formula  space group  system  method  defect formation enthalpy ΔHf [eV]
CdInSbTe  Fmm2  neutral In vacancy, In-rich  ML-r²SCAN  2.51
Ni13Zn11N12  P1  neutral N vacancy, N-rich  ML-r²SCAN  0.13
BaNi2Sn2  I4/mmm  neutral Sn vacancy, Sn-rich  ML-r²SCAN  2.04
InAsS3  Cm  neutral As vacancy, As-rich  ML-r²SCAN+rVV10  1.89